Compound; Symmetry; Method; Unscreened Drude plasma energy [eV]
LaRh2 intermetallic; P6_3/mmc, hexagonal; ML-DFT (r2SCAN); 2.67
Cs6Ga6Cu15B6Au17; P4/mbm, tetragonal; ML-DFT (r2SCAN); 3.36
ScMg5Ga3 intermetallic; Cmcm, orthorhombic; ML-DFT (r2SCAN); 3.69
PdPt3Si4; Pm; ML-DFT (r2SCAN); 4.76
Ba2Sr3Ho4Si4Pd5; P3m1, trigonal; ML-r2SCAN+rVV10; 2.01
Tm5Sb3; P4/nmm; ML-DFT (r2SCAN); 2.99
Sc2PtNiAl4 intermetallic; Amm2, orthorhombic; ML-DFT (r2SCAN); 3.85
Sc6Sn2CN; P4/mmm, tetragonal; ML-DFT (r2SCAN); 3.12
Ni2NbIn; Fm-3m; ML-DFT (r2SCAN); 3.72
zirconium iridium phosphide Zr3Ir4P4; Immm, orthorhombic; ML-DFT (r2SCAN); 2.66
MgZrAuIn; Pmmm; ML-DFT (r2SCAN); 4.64
vanadium molybdenum gallium carbide VMoGaC; P-6m2, hexagonal; ML-DFT (r2SCAN); 4.06
lithium zinc gallium sulfide Li2ZnGaS4; I-4, tetragonal; ML-DFT (r2SCAN); 2.18
SrRhSi2; P21/m; ML-DFT (r2SCAN); 3.50
Ba3Hf3RhAu2; P-62m; ML-DFT (r2SCAN); 2.41
Ag3Sn intermetallic; Imm2, orthorhombic; ML-DFT (r2SCAN); 7.24
niobium nickel germanide Nb4NiGe; I422, tetragonal; ML-DFT (r2SCAN); 2.60
magnesium cobalt boride MgCo3B; P6_3/mmc, hexagonal; ML-DFT (r2SCAN); 3.36
Ca2PtO3Ge4; P-4m2, tetragonal; ML-DFT (r2SCAN); 3.88
Li4AgBi intermetallic; C2/m, monoclinic; ML-DFT (r2SCAN); 3.66
Np2Fe3Co; P63/mmc; ML-DFT (r2SCAN); 2.68
Al3Ge; P-6m2; ML-DFT (r2SCAN); 10.03
AsPtS2; P3m1; ML-r2SCAN+rVV10; 3.53
platinum copper oxide PtCu2O6; C2/m, monoclinic; ML-DFT (r2SCAN); 1.68